Values estimated by a neural network for known or invented materials (not first-principles results).

Bi₂TeSI₂ (space group No. 6), at 300 K | ML-r²SCAN+rVV10 | monoisotopic lattice thermal conductivity 0.94 W/(m K)
ZrN(100)/single-layer BiOCl junction | ML-r²SCAN+rVV10 | work per unit area to rigidly separate the interface 0.99 J m-2
scandium hafnium oxide (Sc₂HfO₄) (space group No. 63) | ML-r2SCAN | modulus of elasticity in shear 101 GPa
AgMg(110) deposited on tungsten carbide-type MoC(101̄0) | ML-r²SCAN+rVV10 (remark: this method failed a lab check) | W_sep 2.68 J m-2
Hf₅Te₄(110) [I4/m] on SrNiF₆(112̄0) [R3̄m] | ML-r²SCAN+rVV10 (remark: this method failed a lab check) | W_sep 3.11 J m-2
Ca₄Sn₄Te₇Se (space group No. 107), (110) face, from the bulk band edges | ML-r²SCAN+rVV10 | E_vac − E_VBM 4.11 eV
SrTeO₄ (space group No. 88) | ML-HSE06 | predicted E_gap 4.38 eV
orthorhombic Bi₂SiO₅ (space group No. 36), Si self-interstitial, in the growth that favours it most | ML-r²SCAN with HSE06 band edges (remark: further charges may be stable) | defect formation energy with EF halfway between the VBM and CBM 3.58 eV
amorphous Al59Si27La14 oxide | ML-r²SCAN+rVV10 (remark: a learned potential made the glass) | Young's modulus E 104 GPa
Ti₄Mn₂ZnCuAu (space group No. 82) | ML-r2SCAN | predicted E_gap 0.00 eV
strontium ruthenium niobium boride (SrRu₂Nb₂B₄) (space group No. 81), (110) face | ML-r2SCAN | work function Φ 2.60 eV
C40 TaGe₂, Ge and Ta on each other's sites, charge: 0 | ML-r2SCAN | formation energy of a close antisite pair 3.93 eV